# Properties predicted by machine learning for materials that may not exist (not calculations)

Crystal; Space group; Theory; 33 component of the elastic stiffness tensor in Voigt notation [GPa]
Sr2SeF2; P-3m1, trigonal; ML-DFT-r2SCAN; 99
Ru4Co5Sb; Cmmm, orthorhombic; ML-DFT-r2SCAN; 315
GaZn12; I-4m2, tetragonal; ML-DFT-r2SCAN; 120
Ni2PtZn; Cmcm, orthorhombic; ML-DFT-r2SCAN; 279